{"compound": "In₀.₅₆₂₅Al₀.₄₃₇₅As₀.₃₁₂₅P₀.₆₈₇₅/In₀.₃₇₅Al₀.₆₂₅As heterojunction, pseudomorphic on InP(001)", "method": "ML-HSE06+SOC", "remark": "this method failed a lab check", "hole barrier from the first layer into the second [eV]": -0.14}
{"compound": "Y₆Co₂Pd", "space_group": "Immm", "method": "ML-r²SCAN", "formation energy [eV per atom]": -0.22}